A fitted model's guesses for real and hypothetical materials (not simulated directly):

- In0.4375Al0.1875Ga0.375As0.5Sb0.5/AlAs0.1875Sb0.8125 on InP(001): ML-HSE06+SOC (remark: this method failed a lab check) valence band offset of In$_{0.4375}$Al$_{0.1875}$Ga$_{0.375}$As$_{0.5}$Sb$_{0.5}$ with respect to AlAs$_{0.1875}$Sb$_{0.8125}$ 0.17 eV
- monoclinic Cu$_{3}$CrLa$_{4}$ (C2/m, #12): ML-r2SCAN meta-GGA K$_{0}$ 42.0 GPa
- rhombohedral Ta$_{2}$VCr$_{2}$ (01-15) surface (R-3m, #166): ML-r2SCAN meta-GGA γ$_{surf}$ 2.61 J/m2
- amorphous aluminum silicon boron oxynitride (Si/(Al+Si+B) = 0.28, B/(Al+Si+B) = 0.24, N/(N+O) = 0.1): ML-r2SCAN+rVV10 (remark: a learned potential made the glass) Young's modulus E 100 GPa
- Pm-3m TbZn(111) on P63/mmc Cd(0001): ML-r2SCAN+rVV10 (remark: this method failed a lab check) work of separation 2.06 J/m2
- Ca0.5Pb0.5TiO3/LaSc0.5In0.5O3 on GdScO3(001): an ML model of a dielectric-dependent hybrid+SOC (remark: this method failed a lab check) valence band offset of Ca$_{0.5}$Pb$_{0.5}$TiO$_{3}$ with respect to LaSc$_{0.5}$In$_{0.5}$O$_{3}$ 1.23 eV
- orthorhombic Pt$_{4}$Hg$_{2}$V$_{3}$Ta$_{9}$ (110) surface (Cmcm, #63): ML-r2SCAN meta-GGA work function 4.28 eV
- triclinic C$_{7}$H$_{8}$CuClN$_{2}$O$_{2}$ (P-1, #2): ML-r2SCAN+rVV10 K$_{0}$ 16.9 GPa
- In(101) on MoO2(100) (tugarinovite structure): ML-r2SCAN+rVV10 (remark: this method failed a lab check) work of separation 0.90 J/m2
- a-Ta$_{0.41}$Si$_{0.37}$Mg$_{0.22}$O$_{1.99}$: ML-r2SCAN meta-GGA (remark: a learned potential made the glass) predicted band gap including tail states 3.86 eV
- Pd, dilute Ga impurity: ML-r2SCAN meta-GGA dissolution energy from the elemental solute -2.02 eV
- Sr$_{2}$ZnN$_{2}$(001)/hexagonal CdSe(10-10) stack: ML-r2SCAN+rVV10 with HSE06 band edges valence band offset of Sr$_{2}$ZnN$_{2}$ with respect to CdSe 1.07 eV
- monoclinic MnK$_{2}$BAsO$_{6}$ (10-1) surface (P2$_{1}$, #4), from the bulk band edges: ML-r2SCAN+U IP 4.47 eV
- Li3Ta10Cu3S20 (C2/m): ML-vdW-DF3-opt2 E$_{f}$ -1.11 eV per atom
- monoclinic Bi$_{2}$HfAlFeSr (P2$_{1}$/m, #11): ML-DFT (PBEsol) predicted electronic band gap 0.00 eV
- I-42d CdGeAs2(110) on P42/ncm AuBr(001): ML-r2SCAN+rVV10 with HSE06 band edges valence band offset of CdGeAs$_{2}$ with respect to AuBr 0.83 eV
- SrSi2 (Imma): ML-r2SCAN meta-GGA predicted electronic band gap 0.00 eV
- monoclinic SrSiSn$_{2}$Pt$_{2}$F$_{14}$ (P2$_{1}$, #4): ML-DD-r2SCANH with spin-orbit coupling predicted electronic band gap 4.53 eV
- 1L WSe$_{2}$ in contact with CoSi$_{2}$(110): ML-r2SCAN+rVV10 work of adhesion W$_{adh}$ for rigid separation 0.51 J/m2
- 1L ZrNCl in contact with ZrC(100): ML-r2SCAN+rVV10 work of adhesion W$_{adh}$ for rigid separation 0.52 J/m2
- BaLaSn2SiP3S12 (P1), temperature: 300: ML-r2SCAN meta-GGA mean κ$_{lat}$ at 300 K with no phonon–isotope scattering (r2SCAN phonon BTE) 0.57 W/m·K
- amorphous silicon boron calcium oxynitride (B/(Si+B+Ca) = 0.15, Ca/(Si+B+Ca) = 0.11, N/(N+O) = 0.34): ML-r2SCAN meta-GGA (remark: a learned potential made the glass) static dielectric constant 6.22
- tetragonal Ni$_{9}$Si$_{4}$B$_{2}$ (001) surface (I-42m, #121): ML-r2SCAN meta-GGA *OOH adsorption energy ΔE from r2SCAN 2.83 eV
- tetragonal Fe$_{2}$MgCa$_{4}$O$_{6}$S$_{2}$ (P-4m2, #115): ML-r2SCAN meta-GGA electron band mass 18.0 m0